Formula & Functional & Remark & n-type Schottky barrier height [eV] \\
\hline
orthorhombic NiSi(001) on top of cubic ScN(100), fit 2 & ML-r2SCAN+rVV10 with HSE06 band edges & this method failed a lab check & -0.12 \\
P-31c Ti3O(0001) on P63mc AlN(10-10) & ML-r2SCAN+rVV10 with HSE06 band edges & this method failed a lab check & 2.38 \\
rhombohedral PtTe(0001) on top of rhombohedral CuInO$_2$(11$\bar{2}$0) & ML-r2SCAN+rVV10 with HSE06 band edges & this method failed a lab check & 0.92 \\
cubic LaPd$_3$(100) on top of orthorhombic RuSb$_2$(010), fit 2 & ML-r2SCAN+rVV10 with HSE06 band edges & this method failed a lab check & -0.02 \\
cubic ErSb(100) on top of orthorhombic Sr$_2$Ta$_2$O$_7$(010) & ML-r2SCAN+rVV10 with HSE06 band edges & this method failed a lab check; 4f levels left out & 0.07 \\
tetragonal WB(001) on top of t-HfO$_2$(101) & ML-r2SCAN+rVV10 with HSE06 band edges & this method failed a lab check & 2.55 \\
monoclinic Pt$_5$Se$_4$(001) on top of cubic ZnSe(111)B, fit 2 & ML-r2SCAN+rVV10 with HSE06 band edges & this method failed a lab check & 1.59 \\
B2 NdHg(110) on top of cubic CdF$_2$(111) & ML-r2SCAN+rVV10 with HSE06 band edges & this method failed a lab check; 4f levels left out & 0.07 \\
cubic V$_3$Sn(100) on top of orthorhombic SrZrO$_3$(001) & ML-r2SCAN+rVV10 with HSE06 band edges & this method failed a lab check & 0.88 \\
tetragonal NbRu(101) on top of orthorhombic NdRhO$_3$(100) & ML-r2SCAN+rVV10 with HSE06 band edges & this method failed a lab check; 4f levels left out & 0.78 \\
α-Al(100) on top of cubic VFeSb(110) & ML-r2SCAN+rVV10 with HSE06 band edges & this method failed a lab check & 0.53 \\
cubic TiC(100) on top of tetragonal MgF$_2$(100) & ML-r2SCAN+rVV10 with HSE06 band edges & this method failed a lab check & 2.94 \\
Pnma Cr3C2(001) on Pnma GeSe(100) & ML-r2SCAN+rVV10 with HSE06 band edges & this method failed a lab check & 0.27 \\
face-centered cubic Ag(100) on top of rhombohedral SrNiF$_6$(11$\bar{2}$0) & ML-r2SCAN+rVV10 with HSE06 band edges & this method failed a lab check & 0.53 \\
Pm-3m LaZn(110) on I222 Ag2BaSnSe4(001) & ML-r2SCAN+rVV10 with HSE06 band edges & this method failed a lab check & 0.41 \\
hexagonal YSi$_2$(10$\bar{1}$0) on top of Au$_2$SO$_4$(011) [Fddd] & ML-r2SCAN+rVV10 with HSE06 band edges & this method failed a lab check & 1.41 \\
hexagonal Cr$_2$AlC(0001) on top of trigonal Pr$_2$O$_2$Se(0001) & ML-r2SCAN+rVV10 with HSE06 band edges & this method failed a lab check; 4f levels left out & 0.79 \\
body-centered cubic Mo(100) on top of RuO$_2$(001) [P4$_2$/nmc], fit 2 & ML-r2SCAN+rVV10 with HSE06 band edges & this method failed a lab check & 0.40 \\
tetragonal SrNb$_4$O$_6$(001) on top of tetragonal PrOI(001) & ML-r2SCAN+rVV10 with HSE06 band edges & this method failed a lab check; 4f levels left out & 0.40 \\
tetragonal Ti$_5$Te$_4$(110) on top of orthorhombic AlGaN$_2$(110) [wurtzite (10-10)], fit 3 & ML-r2SCAN+rVV10 with HSE06 band edges & this method failed a lab check & 1.70 \\
Pm-3m Ti3AlN(110) on Fd-3m ZnGa2O4(110) & ML-r2SCAN+rVV10 with HSE06 band edges & this method failed a lab check & 0.49 \\
tetragonal Sn(110) on top of wolframite-type ZnWO$_4$(110) & ML-r2SCAN+rVV10 with HSE06 band edges & this method failed a lab check & 0.53 \\
Cmcm SrSn(010) on Cmcm Sr2Ta2O7(010) & ML-r2SCAN+rVV10 with HSE06 band edges & this method failed a lab check & -0.05 \\
hexagonal close-packed Lu(10$\bar{1}$0) on top of rhombohedral ZrCl$_2$(0001), fit 2 & ML-r2SCAN+rVV10 with HSE06 band edges & this method failed a lab check & 0.49 \\